Compound & Symmetry & System & Theory & Remark & Trap level E$_t$ − E$_v$ (0/-) [eV] \\
\hline
BaSr$_4$Au$_2$O$_8$ & I4/mmm, tetragonal & N replacing O & ML-r2SCAN with HSE06 band edges & further charges may be stable & 2.24 \\
Ge$_7$Si$_{25}$ & P1, triclinic & Ga replacing Ge & ML-r2SCAN with HSE06 band edges & further charges may be stable & 0.02 \\
ZnSnAsP & Cc, monoclinic & P vacancy & ML-DD-RSH-CAM & further charges may be stable & 0.77 \\
C & Fd-3m & Mg on C's site & ML-hybrid DFT (HSE06) & further charges may be stable & 2.02 \\
ordered ZnTe$_{0.75}$Se$_{0.25}$ & P-43m, cubic & Co replacing Zn & ML-hybrid DFT (HSE06) & further charges may be stable & 1.57 \\
TeB$_3$ & Imma, orthorhombic & Au replacing Te & ML-hybrid DFT (HSE06) & further charges may be stable & 1.14 \\
tungsten dioxydichloride & Pmc2$_1$, orthorhombic & N replacing O & ML-r2SCAN+rVV10 with HSE06 band edges & further charges may be stable & 1.64 \\
AgMg$_2$InS$_4$ & I-42m, tetragonal & N replacing S & ML-r2SCAN with HSE06 band edges & further charges may be stable & 1.02 \\
TmMoO$_4$F & C2/m, monoclinic & Mn replacing Mo & ML-r2SCAN with HSE06 band edges & further charges may be stable; 4f levels left out & 2.68 \\
CdRaSe2 & Pna21 & interstitial Cd & ML-r2SCAN with HSE06 band edges & further charges may be stable & 2.24 \\
CaGa2O4 & Fd-3m & Ca on Ga's site & ML-r2SCAN with HSE06 band edges & further charges may be stable & 1.11 \\
lithium hexafluoroarsenate(V) & R-3, rhombohedral & Si replacing As & ML-hybrid DFT (HSE06) & further charges may be stable & 2.42 \\
y-YDS & - & C replacing O & ML-hybrid DFT (HSE06) & further charges may be stable & 3.58 \\
barium nickel tungstate & Fm-3m, cubic & K replacing Ba & ML-r2SCAN with HSE06 band edges & further charges may be stable & 0.67 \\
chalcopyrite silver indium ditelluride & - & Te on the Ag site & ML-hybrid DFT (HSE06) & further charges may be stable & 0.71 \\
KU$_2$P$_3$O$_{14}$ & Pbcn, orthorhombic & H interstitial & ML-DD-RSH-CAM & further charges may be stable & 5.61 \\
In$_3$PO$_4$ & P6$_3$, hexagonal & Mg replacing In & ML-DD-RSH-CAM & further charges may be stable & 0.91 \\
KAc$_2$BeOF$_7$ & P3m1, trigonal & O vacancy & ML-DD-RSH-CAM & further charges may be stable & 8.48 \\
K$_2$ZrS$_4$ & Aem2, orthorhombic & As replacing S & ML-DD-RSH-CAM & further charges may be stable & 1.92 \\
BaNd$_2$Si$_2$O$_7$F$_2$ & P-1, triclinic & As replacing Si & ML-hybrid DFT (HSE06) & further charges may be stable; 4f levels left out & 3.84 \\
zinc germanium diphosphide & I-42d, tetragonal & Co replacing Zn & ML-hybrid DFT (HSE06) & further charges may be stable & 1.22 \\
Zn$_3$SeS$_2$ & Cc, monoclinic & S on the Zn site & ML-hybrid DFT (HSE06) & further charges may be stable & 1.78 \\
MgSnAsP & I2$_1$2$_1$2$_1$, orthorhombic & Ge replacing As & ML-r2SCAN+rVV10 with HSE06 band edges & further charges may be stable & 0.72 \\
CaLiSb & Pnma, orthorhombic & C replacing Sb & ML-r2SCAN with HSE06 band edges & further charges may be stable & 0.04 \\
Rb$_2$Cu$_2$HfTe$_4$ & P4$_2$/mcm, tetragonal & Rb vacancy & ML-hybrid DFT (HSE06) & further charges may be stable & 0.07 \\
Ba$_3$SrNb$_2$O$_9$ & Fmm2, orthorhombic & Ti replacing Nb & ML-hybrid DFT (HSE06) & further charges may be stable & 0.95 \\
Ca$_6$Bi$_2$AsP & P2$_1$/c, monoclinic & Co replacing Ca & ML-hybrid DFT (HSE06) & further charges may be stable & 1.13 \\
Cu$_4$TiTe$_4$ & P-62m, hexagonal & Cu on the Te site & ML-r2SCAN with HSE06 band edges & further charges may be stable & 0.53 \\
HfSiO4 & I41/amd & Zn on Hf's site & ML-r2SCAN with HSE06 band edges & further charges may be stable & 1.05 \\
LiCd$_2$GaS$_4$ & Pmn2$_1$, orthorhombic & Li on the Cd site & ML-hybrid DFT (HSE06) & further charges may be stable & 0.49 \\
SrAg$_2$SnSeS$_3$ & P1, triclinic & N replacing S & ML-r2SCAN+rVV10 with HSE06 band edges & further charges may be stable & 0.00 \\
MgCO3 & R-3c & Li on Mg's site & ML-hybrid DFT (HSE06) & further charges may be stable & 0.84 \\